BaAg2In5 in Immm, (001) surface by an ML model of the study of adsorption in HSE06+D4 (starting from r²SCAN's structures) → ΔE_S* (HSE06+D4) -1.48 eV
AlMg$_6$O$_8$ in Pmm2, orthorhombic by ML-r²SCAN+rVV10, from the Fermi surface → direction-averaged plasma frequency 1.30 eV
RhCoTeO$_6$ in P312, trigonal by ML-DFT-r2SCAN → modulus of elasticity in shear 84 GPa
CoSr$_4$TeO$_7$ in P1, triclinic by ML-DFT-HSE06 → estimated energy band gap 3.46 eV